Every entry in this file is a machine-learned estimate of what the listed functional would return, not a calculated or measured result. Some random noise has been added.

The best-site segregation energy (interface minus semiconductor interior) for a single Hf interstitial at the boundary between SiGe(110) and a film of Fe3Si (remark: an idealized interface), according to ML-r2SCAN, is -2.88 eV.
Within the ML-r2SCAN approximation, the interfacial dopant segregation energy for substitutional Bi on the Si site at the interface of amorphous In0.8Nb0.2O1.7 on Si(001) (remark: an idealized interface; a learned potential made the glass) takes the value -1.41 eV.
Here the segregation energy per dopant atom for the Sn-on-Si substitution at the buried interface of Y2In-covered SiGe(001) (remark: an idealized interface) is given by ML-r2SCAN as 0.1 eV.
The entry for one S atom in an interstitial position sitting between the CuAl2 (relaxed from COD 9012196) film and the Si(001) surface (remark: an idealized interface) records the ML-r2SCAN segregation energy (final minus initial energy as the dopant leaves the semiconductor interior for the best interface site) as -3.0 eV.
In the case of the Ag interstitial where RhIn (relaxed from COD 1539275) meets Si(001) (remark: an idealized interface), the bulk-to-interface segregation energy from ML-r2SCAN is about -1.99 eV.
The ML-r2SCAN functional places the minimum segregation energy (interface minus semiconductor interior, at the most favourable site) for the Si-on-Ge substitution at the boundary between Ge(001) and a film of V (remark: an idealized interface) at -0.2 eV.
At the ML-r2SCAN level, the segregation energy per atom (most stable interface position minus a position inside the semiconductor) for a single Mg atom replacing Si at the interface that Si(001) forms with amorphous Zr0.6Tm0.4O1.54N0.17 (remark: an idealized interface; a learned potential made the glass) is -5.77 eV.
Within ML-r2SCAN, the bulk-to-interface transfer energy (dopant energy at the best interface site minus that in the semiconductor) for the C interstitial at the V3Si/Ge(110) interface (remark: an idealized interface) comes to -2.8 eV.
The value we adopt for the ML-r2SCAN energy of segregation (dopant at the optimal interface site minus dopant in the semiconductor) of V2C on Si(001) with Cr at an interstitial site at the interface (remark: an idealized interface) is about -2.5 eV.
Next is Si substituting for Ge at the plane of contact between PdIn (CsCl type) and Ge(001) (remark: an idealized interface), where ML-r2SCAN puts the segregation energy (final minus initial energy as the dopant leaves the semiconductor interior for the best interface site) at about -0.1 eV.
The short answer is that the ML-r2SCAN solute segregation energy (energy with the dopant at its preferred interface site less that with it in the semiconductor) for the N_i defect at an interface site in the Hf3Ge2/Si(001) stack (remark: an idealized interface) is -3.5 eV.
Here the segregation energy for a substitutional Ga atom placed at the amorphous TaYO4-on-Si(001) interface (remark: an idealized interface; a learned potential made the glass) is given by ML-r2SCAN as about -0.2 eV.
Density functional theory with ML-r2SCAN puts the interface segregation energy (referenced to the dopant inside the semiconductor, negative if the best interface site attracts it) for an interstitial Ru atom at the interface between Sc and Ge(001) (remark: an idealized interface) at about -2.2 eV.
The entry for Sn substituting for Si at the buried interface of PtGe2-covered Si(001) (remark: an idealized interface) records the ML-r2SCAN interface segregation energy as about -0.56 eV.
